Surrogate-model predictions for materials that may not exist (not calculations)

Within ML-r2SCAN+rVV10, Sn(100) on La-ended La2SiO5(010) (X1 oxyorthosilicate structure) (remark: this method failed a lab check) is found to have an ideal work of separation of 0.60 J/m².
antimony(0001) on a W5Si3-structured pentamolybdenum trisilicide (101) substrate was studied in ML-r2SCAN+rVV10 (remark: this method failed a lab check), where its ideal work of separation equals 1.73 J/m².
Mo(110) on N-ended TaN(11−21) (ε-TaN structure) was studied in ML-r2SCAN+rVV10 (remark: this method failed a lab check), where its ideal work of separation equals 3.92 J/m².
Within ML-r2SCAN+rVV10, CuPd(110) on an A-type sesquioxide-structured lanthanum oxide (0001) substrate (remark: this method failed a lab check) is found to have an ideal work of separation of 1.23 J/m².
Within ML-r2SCAN+rVV10, tungsten(110) on a B-terminated rhenium diboride-structured rhenium diboride (0001) substrate (remark: this method failed a lab check) is found to have an ideal work of separation of 4.86 J/m².
Ru(0001) on WSi-ended W5Si3(110) (W5Si3 structure) was studied in ML-r2SCAN+rVV10 (remark: this method failed a lab check), where its ideal work of separation equals 5.33 J/m².
Ir(111) on WO2(111) (tugarinovite structure) was studied in ML-r2SCAN+rVV10 (remark: this method failed a lab check), where its ideal work of separation equals 2.22 J/m².
Within ML-r2SCAN+rVV10, Ag(111) on Y2O3(110) (bixbyite structure) (remark: this method failed a lab check) is found to have an ideal work of separation of 0.88 J/m².
Pt3Sn(111) on SrHfO3(001) (orthorhombic perovskite structure) was studied in ML-r2SCAN+rVV10 (remark: this method failed a lab check), where its ideal work of separation equals 1.23 J/m².
Within ML-r2SCAN+rVV10, gold(001) on a C-terminated ζ-Fe2N-structured ditungsten carbide (110) substrate (remark: this method failed a lab check) is found to have an ideal work of separation of 2.36 J/m².
Within ML-r2SCAN+rVV10, nickel monoaluminide (110) on a monoclinic tungsten trioxide-structured tungsten trioxide (001) substrate (remark: this method failed a lab check) is found to have an ideal work of separation of 0.94 J/m².
copper(111) on a berlinite-structured gallium phosphate (01−12) substrate was studied in ML-r2SCAN+rVV10 (remark: this method failed a lab check), where its ideal work of separation equals 0.87 J/m².